Estimates for ideal, clean interfaces

Calculations on PdAs2(100) with a RuO2(110) overlayer with ML-estimated r2SCAN+rVV10 yield a work of separation of 1.94 J/m².